Crystal; Space group; System; Functional; Direction-averaged surface stress (tensile positive) [N/m]
YTi3Al5SbPd14; Cmmm; (011) surface; ML-r²SCAN; 1.62
InP2O5; Cmcm; (100) surface; ML-r²SCAN; 0.71
Mn8WTa3; P4/mbm; (111) surface; ML-r²SCAN; 0.57
ZnSnO3; R-3; (10-17) surface; ML-r²SCAN; 1.21
AuPO4; C2/c; (100) surface; ML-r²SCAN; -0.42
Ta2MnBa3O9; P-3m1; (0001) surface; ML-r2SCAN+U; -0.87
Al2Sr3O5F2; I4/mmm; (110) surface; ML-r²SCAN; 0.88
SrBa2O2F2; I4/mmm; (001) surface; ML-r²SCAN; 0.73
SnSr2CaO; P4/mmm; (112) surface; ML-r2SCAN+rVV10; 0.48
PbRb2Si3O9; P63/m; (11-20) surface; ML-r²SCAN; 0.59
Bi4Pr5Te; I4/m; (121) surface; ML-r²SCAN; 0.90
PrCuGe2; Cmcm; (001) surface; ML-r²SCAN; 1.74
Ni2Ge3; Pnma; (001) surface; ML-r²SCAN; 0.45
Bi3Cu; Pm-3m; (111) surface; ML-r²SCAN; 0.86
GaNbF6; P-1; (01-1) surface; ML-r2SCAN+U; 0.20
SrRu2Ge2; I4/mmm; (103) surface; ML-r²SCAN; 0.61
PtPd8Ge2; C2/m; (20-1) surface; ML-r²SCAN; 2.04
RbSrTeF; P4/nmm; (102) surface; ML-r2SCAN+rVV10; 0.31
BaZrF6; Cmme; (110) surface; ML-r²SCAN; 0.96
CrRh2S4; P63mc; (21-30) surface; ML-r²SCAN; 0.48
SnAuLaGe; Cmcm; (131) surface; ML-r²SCAN; 1.46
Ac2Ba3; R-3; (10-10) surface; ML-r²SCAN; 0.20
In2MnY; Cmcm; (010) surface; ML-r²SCAN; 0.55
Al12V; Im-3; (321) surface; ML-r²SCAN; 1.04